Rough figures, taken from calculations and perturbed at random.

Approximate r²SCAN | Si on Hf's site next to Zr on Hf's site in monoclinic HfO2 (P21/c) (remark: some electrons of Si_Hf–Zr_Hf(-2) may be the host's own) | trap level Et − Ev (-/2-) | about 4.1 eV
For tin substituted for gallium or indium at the interface between In₀.₅Ga₀.₅P and the GaAs(001) substrate (1.56×10¹⁴ per cm²), we find the approximate HSE segregation energy E_seg from the In₀.₅Ga₀.₅P interior to be -0.14 eV.
The p-SBH for P6/mmm NbAu2(10-11) on Pna21 ZnGeN2(120) (remark: this method failed a lab check: a barrier's change between two metals on one substrate), according to approximate r2SCAN+rVV10 with HSE06 band edges, is about 2.13 eV.
The approximate HSE functional places the trap level Et − Ev (7+/5+) for Ge on Zr's site next to N on O's site in monoclinic ZrO2 (P21/c) (remark: the host may rearrange around Ge_Zr–N_O(+7); Ge_Zr–N_O(+7) may not be converged; Ge_Zr–N_O(+5) has rearranged away from the named sites) at 0.77 eV.
